Within ML-DFT (r2SCAN), Co37B32Fe31 glass (remark: a learned potential made the glass) is found to have a formation energy of 0.0 eV/atom.
Within ML-hybrid DFT (HSE06), substitutional chlorine on the oxygen site in Br3GaO9 [No. 151] (remark: further charges may be stable) is found to have a transition level above valence band (0/-1) of 3.1 eV.
Ba8GeLi5 [C2/m] was studied in ML-DFT (r2SCAN), where its formation energy equals -0.1 eV/atom.
Within ML-DFT (r2SCAN), TiSi on InAs(110) is found to have an interface energy of 0.9 J/m².
Ge/InP on Al0.375Ga0.625P(001) was studied in ML-HSE06 + SOC (remark: this method failed a lab check), where its hole barrier from the first layer into the second equals 0.9 eV.
B3CSc2 [No. 63] was studied in ML-DFT (r2SCAN), where its bulk modulus equals 192 GPa.
Fe3K4S2 [No. 164] was studied in ML-DFT (r2SCAN), where its shear modulus equals 10 GPa.
Bi3Lu4 [No. 220] was studied in ML-DFT (r2SCAN), where its bulk modulus equals 65 GPa.
Within ML-hybrid DFT (HSE06), AlNi2P [No. 14] is found to have an estimated band gap of 0.0 eV.
Within an ML model of the study of adsorption in HSE06+D4 (starting from r2SCAN's structures), a (100)-oriented surface of Au3K2 [No. 71] is found to have an adsorption energy of H by HSE06+D4 of -0.2 eV.
InS2Ti [No. 12] was studied in ML-DFT (r2SCAN), where its shear modulus equals 21 GPa.
the InAs/ZnSeTe (Te fraction 0.75) heterojunction, pseudomorphic on GaSb(001) was studied in ML-HSE06 + SOC (remark: this method failed a lab check), where its electron barrier from the first layer into the second equals 1.2 eV.